Estimates from a network trained on simulations (not calculations):

With ML-r2SCAN+rVV10, we obtain for ordered Sr₀.₅Ca₀.₅Br₂ (I4₁/a, tetragonal) a ΔE_f of -2.34 eV per atom.

Calculations on a ScAlCO (011̄2)/CuTe (001) junction with ML-r2SCAN+rVV10 (remark: this method failed a lab check) yield a work of separation per unit area of 0.50 J/m2.

Calculations on amorphous Al76B24 oxynitride with 75% N with ML-r2SCAN+rVV10 (remark: a learned potential made the glass) yield a material density of 2.94 g cm⁻³.

With ML-HSE06, we obtain for Li₄(OH)₃F (P2₁/m, monoclinic) a predicted energy band gap of 6.70 eV.

With ML-r2SCAN, we obtain for Mg₁₀Sc₄Al₄Zn (P321, trigonal) a Drude plasma frequency of 3.25 eV.

With ML-HSE06, we obtain for nickel incorporated on the vanadium sublattice (Ni(V)) in Ag₂V₄O₁₁ (C2/m, monoclinic) (remark: further charges may be stable) a (1+/0) level relative to the valence band maximum of 0.11 eV.

With ML-r2SCAN, we obtain for the (010) CaZr₂C₂ surface (C2/c, monoclinic) a surface energy γ of 1.42 J/m2.

Calculations on La₅Sc₂FeAg₃C₃ (Cm, monoclinic) with ML-r2SCAN yield a predicted energy band gap of 0.00 eV.

With ML-PBEsol + SOC, we obtain for MgTiCu₂ (Fm3̄m, cubic) an intrinsic resistivity at 300 K of 26.9 μΩ-cm.

With ML-r2SCAN+rVV10, we obtain for In4SnTe2O6 (P21/m) a predicted energy band gap of 0.19 eV.

With ML-r2SCAN, we obtain for Ti₄VN₄ (I4/m, tetragonal) a modulus of elasticity in shear of 163 GPa.

With ML-r2SCAN, we obtain for the (101̄4) GdNdAl₂O₆ surface (R32, rhombohedral) (remark: 4f levels left out) a valence band maximum below the vacuum level of 6.52 eV.

With ML-HSE06 + SOC, we obtain for In0.5Al0.1875Ga0.3125As/In0.625Al0.375As0.75Sb0.25 on InP(001) (remark: this method failed a lab check) a VBO (In₀.₅Al₀.₁₈₇₅Ga₀.₃₁₂₅As − In₀.₆₂₅Al₀.₃₇₅As₀.₇₅Sb₀.₂₅) of -0.31 eV.

Calculations on Hf4Mn3Bi3O13 (P-3m1) with ML-HSE06 yield an ε_∞ of 6.35.

With ML-r2SCAN with HSE06's shift, we obtain for amorphous Hf88Ag12 oxynitride with 29% N (remark: a learned potential made the glass; this method failed a lab check) a predicted Tauc gap of 3.44 eV.

Calculations on the 6H-SiC (0001)/V₃Rh interface with ML-r2SCAN with HSE06 band edges (remark: this method failed a lab check) yield an E_c − E_F at the interface of 0.85 eV.

Calculations on the (130) surface of Np5Co8B12W5 (I4/m) with ML-r2SCAN yield a WF of 3.82 eV.

With ML-HSE06, we obtain for a hydrogen interstitial defect (Hᵢ) in YVO₄ (Cmcm, orthorhombic) (remark: further charges may be stable) a (1+/0) level relative to the valence band maximum of 3.28 eV.

With ML-r2SCAN+rVV10, we obtain for Zn3TeSe2O4 (Pmn21) an effective hole mass of 1.34 m_e.

With ML-r2SCAN+rVV10 with HSE06 band edges, we obtain for the tetragonal PbTiO₃ (100)/PdSe₂ (001) heterointerface a VBO (PbTiO₃ − PdSe₂) of -0.71 eV.

Calculations on the (041) surface of Y5PdGa2 (Pbam) with ML-r2SCAN yield a WF of 3.40 eV.

With ML-r2SCAN0, we obtain for SrCa₂O₃ (Fddd, orthorhombic) (remark: without LO-TO splitting) an ω_max(Γ) of 495 cm^-1.

Calculations on a neutral Te vacancy in Mg3ZnTe4 (P-43m) (Te-rich) with ML-r2SCAN yield a ΔE_f of 3.79 eV.

Calculations on K₆BaBr₈ (Fm3̄m, cubic) with ML-r2SCAN+rVV10 yield a CBM effective mass of 0.42 m_e.